Values estimated by a neural network for possibly hypothetical materials (not simulated directly).

Fe₇Sc(PO₄)₈ (P1), (011) facet / ML-r2SCAN+U+rVV10 / ionization potential (IP): 8.05 eV
Nb5C4N (I4/m) / ML-r2SCAN meta-GGA / bulk resistivity at room temperature: 33.7 uOhm cm
Cs₄Rb₂GaRuF₁₂ (P1̄) / ML-r2SCAN meta-GGA / predicted energy gap: 1.01 eV
In3As7Pd11 (P4/mmm) / ML-r2SCAN meta-GGA / incompressibility: 121 GPa
Mg₂Cu/AlGaAs₂(110) / ML-r2SCAN meta-GGA / interface energy: 0.29 J m⁻²
K₄MgO₃ (P1̄), (010) facet / ML-r2SCAN meta-GGA / ionization potential (IP): 2.06 eV
Mg₈As₃O₄ (C2/m), neutral O vacancy, oxygen-rich environment / ML-r2SCAN meta-GGA / energy of formation: 6.23 eV
HfN(100)/1L Bi₂Te₃ contact / ML-r2SCAN+rVV10 / ideal work of separation (unrelaxed): 1.39 J m⁻²
Ba3Cu6Bi5Sb16 (I4/mmm) / ML-r2SCAN+rVV10 / ħω_p: 3.73 eV
BiMnPO5 (P-1), neutral Mn vacancy, Mn-rich / ML-r2SCAN+U / energy of formation: 5.17 eV
SrSiAs2 (C2/c) / ML-r2SCAN+rVV10 / electron effective mass m*: 0.44 m0
Zn₃CuTe₄ (I4̄2m), interstitial Zn diffusion, ion charge: 2, path: the easiest / ML-HSE06 on a learned potential's paths / migration energy ΔEm: 0.37 eV
Al₀.₃₁₂₅In₀.₆₈₇₅P/In₀.₄₃₇₅Al₀.₂₅Ga₀.₃₁₂₅As₀.₁₂₅P₀.₈₇₅ heterostructure, (001) orientation, at the in-plane lattice constant of GaAs / ML-HSE06+SOC (remark: this method failed a lab check) / conduction-band offset (In₀.₄₃₇₅Al₀.₂₅Ga₀.₃₁₂₅As₀.₁₂₅P₀.₈₇₅ minus In₀.₆₈₇₅Al₀.₃₁₂₅P): 0.02 eV
Sc₄SnS₃ (Pnnm), Sn_Sc + Sc_Sn antisite pair, charge: 0 / ML-r2SCAN meta-GGA / energy required to interchange two atoms on nearby lattice sites: 4.42 eV
Sr₈Y₂Os₃O₂₀ (I4₁/acd), O vacancy / ML-DD-RSH-CAM (remark: further charges may be stable) / donor level (0/1+) above Ev: 1.94 eV
Mg2ZrMoO6 (I4/m) / ML-r2SCAN+U / electron effective mass m*: 1.57 m0
amorphous hafnium lanthanum oxynitride (La/(Hf+La) = 0.25, N/(N+O) = 0.39) / ML-r2SCAN with HSE06's shift (remark: a learned potential made the glass; this method failed a lab check) / predicted optical band gap Eg from the Tauc plot: 3.41 eV
Ag₃P₃Au₆Se₄S₈ (P1̄), (001) facet / ML-r2SCAN+rVV10 / ionization potential (IP): 5.71 eV
Ba₃Sr₃Sb₂N₂ (P6₃/mmc), Sb vacancy / ML-DD-RSH-CAM (remark: further charges may be stable) / donor level (0/1+) above Ev: 1.45 eV
Ba₂Sr₄MnRh₂ (P4/mmm) / ML-r2SCAN meta-GGA / incompressibility: 20.7 GPa
ZnB₄Sb₃ (Cmcm) / ML-r2SCAN+rVV10 / formation energy: 0.14 eV atom⁻¹
C2/m NbTe2(20-1) on P-4m2 InGaSb2(100) [zincblende (110)] / ML-r2SCAN+rVV10 (remark: this method failed a lab check) / work of separation (WoS): 0.28 J m⁻²
W9N8 (P-31m) / ML-r2SCAN meta-GGA / predicted energy gap: 0.00 eV
InNb₁₆Ge₄Te₁₆ (P4/m) / ML-r2SCAN+rVV10 / modulus of rigidity: 16.0 GPa
NbN(100)/1L BiOCl contact / ML-r2SCAN+rVV10 with HSE06 band edges (remark: this method failed a lab check) / electron barrier height: -0.64 eV
I-42d MgGeAs2(100) on Pnma LaFeO3(110), fit 3 / ML-r2SCAN+rVV10 (remark: this method failed a lab check) / work of separation (WoS): 1.31 J m⁻²
MgSb4O9 (P2/c) / ML-r2SCAN, quasi-harmonic to first order / r²SCAN orientation-averaged coefficient of linear thermal expansion at 300 K: 5.7 ppm/°C
La4C3 (I-43d) / ML-r2SCAN meta-GGA / mean κ_lat at 300 K with no phonon–isotope scattering (r2SCAN phonon BTE): 1.93 W/mK
Sn₄Bi₃Se (Pmmn) / ML-r2SCAN meta-GGA / predicted energy gap: 0.00 eV
AgHgInTe₃ (C222₁), (130) facet / ML-r2SCAN+rVV10 / ionization potential (IP): 5.25 eV
ThTl (Pm3̄m) / ML-r2SCAN meta-GGA / modulus of rigidity: 23.8 GPa
ZrTa₂Y₂ (R3̄m), (011̄8) facet / ML-r2SCAN+rVV10 / E_vac − EF: 3.35 eV